monoclinic Sr₁₆Si₇Mo₈SO₄₈ [P2₁/c] / ML-hybrid DFT (HSE06) / estimated band-gap energy: 1.20 eV
Be6Hf9N16 [C2/m] / ML-hybrid DFT (HSE06) / estimated band-gap energy: 1.79 eV
orthorhombic KLiO [Cmce] / ML-hybrid DFT (HSE06) / estimated band-gap energy: 4.21 eV
tetragonal Mg₃₀ZnCoO₃₂ [P4/mmm] / ML-hybrid DFT (HSE06) / estimated band-gap energy: 4.81 eV
hexagonal YHS [P6̄m2] / ML-hybrid DFT (HSE06) / estimated band-gap energy: 2.47 eV
orthorhombic Na₃Ti₆B₃IrO₁₇ [Pmmn] / ML-hybrid DFT (HSE06) / estimated band-gap energy: 1.38 eV
tetragonal LaCeSbO₂ [I4mm] / ML-hybrid DFT (HSE06) / estimated band-gap energy: 0.00 eV
monoclinic Ca₂Br₃Cl [C2/m] / ML-hybrid DFT (HSE06) / estimated band-gap energy: 5.83 eV
DyNbO4 [C2/c] / ML-hybrid DFT (HSE06) (remark: 4f levels left out) / estimated band-gap energy: 5.26 eV
monoclinic HNaRu₂O₈ [C2/m] / ML-hybrid DFT (HSE06) / estimated band-gap energy: 2.56 eV
triclinic HfZn₂Ge₃Mo₂O₁₆ [P1] / ML-hybrid DFT (HSE06) / estimated band-gap energy: 3.70 eV
orthorhombic Mg₄Sc₄Zn₃Mo₃O₁₈ [C222] / ML-hybrid DFT (HSE06) / estimated band-gap energy: 2.22 eV
Li2RhS [F-43m] / ML-hybrid DFT (HSE06) / estimated band-gap energy: 0.00 eV
monoclinic SbB₃O₆ [C2] / ML-DD-r2SCANH with spin-orbit coupling / estimated band-gap energy: 6.66 eV
monoclinic C₁₆H₁₄Br₂N₂O₂ [P2₁/c] / ML-hybrid DFT (HSE06) / estimated band-gap energy: 3.62 eV
tetragonal La₂PoO₂ [I4/mmm] / ML-hybrid DFT (HSE06) / estimated band-gap energy: 2.33 eV
LaTeB3O7 [Cmme] / ML-hybrid DFT (HSE06) / estimated band-gap energy: 3.59 eV
monoclinic Ra₂PdTeO₆ [C2/m] / ML-hybrid DFT (HSE06) / estimated band-gap energy: 3.19 eV
tetragonal Ba₄HfTi₃O₁₂ [I4mm] / ML-hybrid DFT (HSE06) / estimated band-gap energy: 3.55 eV
monoclinic Zn₂SiS₄ [C2] / ML-hybrid DFT (HSE06) / estimated band-gap energy: 3.80 eV
TlZn2OsO6 [R-3] / ML-hybrid DFT (HSE06) / estimated band-gap energy: 1.60 eV
tetragonal Ca₆MnPIr₄O₁₈ [I4₁22] / ML-hybrid DFT (HSE06) / estimated band-gap energy: 0.51 eV
rhombohedral LuZnDyO₄ [R3m] / ML-hybrid DFT (HSE06) (remark: 4f levels left out) / estimated band-gap energy: 4.47 eV
rhombohedral NiPdP₄ [R3̄c] / ML-hybrid DFT (HSE06) / estimated band-gap energy: 0.00 eV
orthorhombic InZr₂TiN₅ [Cmcm] / ML-DD-r2SCANH with spin-orbit coupling / estimated band-gap energy: 1.36 eV
triclinic C₇H₁₃O₈Cl [P1] / ML-hybrid DFT (HSE06) / estimated band-gap energy: 6.24 eV
cubic La₂Rh₂O₇ [Fd3̄m] / ML-hybrid DFT (HSE06) / estimated band-gap energy: 0.03 eV
tetragonal MgAl₂Co₃O₈ [I4̄2d] / ML-hybrid DFT (HSE06) / estimated band-gap energy: 2.52 eV
orthorhombic SrPt₂OSe₂ [Pmmn] / ML-hybrid DFT (HSE06) / estimated band-gap energy: 1.60 eV
cubic Mg₃CdO₄ [I4̄3m] / ML-hybrid DFT (HSE06) / estimated band-gap energy: 3.94 eV
triclinic Fr₂CsRb₃H₆ [P1̄] / ML-hybrid DFT (HSE06) / estimated band-gap energy: 3.06 eV
TlHf2S4 [P21/m] / ML-hybrid DFT (HSE06) / estimated band-gap energy: 0.00 eV